Calculated results with some random noise added

| crystal | space group | system | method | binding energy (positive if they attract) (between neutral defects) [eV] |
|---|---|---|---|---|
| alpha-quartz SiO2 | P3221 | Sn on Si's site next to Zr on Si's site | approximate DFT-HSE06 | -0.38 |